Q: What does ML-r²SCAN shifted to the HSE06 gap+SOC give for Ba2ZnBi2 in Pbcm?
A: The predicted absorption onset energy minus bandgap is 0.18 eV.

Q: What does ML-r²SCAN+rVV10 give for hexagonal TaS₂(0001) on a cubic HoTl(110) substrate, coincidence cell 2?
A: The contact potential difference (CPD) is 2.3 eV.

Q: What does ML-r²SCAN+SOC give for InPO₃ in P4̄2₁c?
A: The valence-band spin-splitting coefficient α is 0.066 eV Å.

Q: What does ML-r²SCAN+rVV10 give for amorphous tin gallium indium zinc oxide (Sn₀.₆₈Ga₀.₁₅In₀.₁Zn₀.₀₇O₁.₈₀₅) (remark: a learned potential made the glass)?
A: The mean nearest-neighbour bond distance is 2.05 Å.

Task: estimate the ML-DFT-r2SCAN result for AlCoIr₂ in P2₁/m.
Answer: ωp,min 3.3 eV

Task: estimate the ML-DFT-r2SCAN result for La2HoScGe3Pt8 in P1.
Answer: ε″ (interband, 5 eV) 9

Q: What does ML-r²SCAN+U+rVV10 give for YBiO₃ in Pnma?
A: The magnetization M is 0.00 μB per atom.

Task: estimate the ML-DD-RSH-CAM result for oxygen-site fluorine (F(O)) in Mo₂YSbO₉ in C2/c (remark: further charges may be stable).
Answer: E_CBM - E(0/+) 1.9 eV